Approximate values from a learned model for possibly hypothetical materials (not calculations)

Gd4CuPt7Pb4 in P63/mmc, (10-13) surface; ML-r²SCAN; vacuum work function: 3.78 eV
intermetallic Ru₂CuIn in Fm3̄m, no. 225, (110) facet; ML-r²SCAN+rVV10; vacuum work function: 4.72 eV
Ba6In2N in Fm-3m, (110) surface; ML-r²SCAN; vacuum work function: 2.39 eV
palladium boride (Pd₆B) in C2/c, no. 15, (001) facet; ML-GGA-PBEsol; vacuum work function: 5.08 eV